Output of a DFT surrogate for known or invented materials

| formula | symmetry | system | method | remark | result |
|---|---|---|---|---|---|
| hexagonal ZrCsN2 | No. 194 | - | ML-r²SCAN | - | vibrational free energy at 50 K 49.5 meV atom⁻¹ |
| orthorhombic YAsO3 | No. 62 | - | ML-r²SCAN | - | estimated bandgap volume deformation potential αV -0.48 eV |
| orthorhombic CuY2NaSe4 | No. 63 | - | ML-r²SCAN | - | highest polar longitudinal optical phonon frequency 245 cm⁻¹ |
| monoclinic Cd2ZnBe21Te8S16 | No. 12 | Te_i defect, under the most favorable growth conditions for the defect | ML-r2SCAN+rVV10 with HSE06 band edges | further charges may be stable | E_form at the VBM (q = +2) 2.49 eV |
| tetragonal Sr5As3N | No. 140 | - | ML-r2SCAN+rVV10 | - | m* of holes parallel to the (001) plane 0.97 m_0 |
| trigonal CoSrBa2O2Te2 | No. 156 | - | ML-r²SCAN | - | paramagnetic Curie–Weiss temperature -112 K |
| hexagonal SrKP | No. 189 | - | ML-r2SCAN+rVV10 and r2SCAN | - | effective longitudinal optical phonon frequency 27.3 meV |
| Cs4Ca3F10 | I4/mmm | - | ML-PBEsol+U | - | highest polar longitudinal optical phonon frequency 450 cm⁻¹ |
| orthorhombic MnZnSi | No. 62 | - | ML-r²SCAN | - | B/G 1.57 |
| triclinic Ru3Co2Be2Mn3O16 | No. 2 | - | ML-r2SCAN+U shifted to the HSE06 gap | - | estimated absorption onset energy minus bandgap 0.087 eV |
| tetragonal Pd7CaAs2 | No. 139 | - | ML-r²SCAN | - | crystal density 9.2 g cm⁻³ |
| monoclinic Sc4SeS5 | No. 12 | - | ML-GW (G0W0 from r2SCAN) | - | estimated minimum direct band gap with spin-orbit coupling 1.31 eV |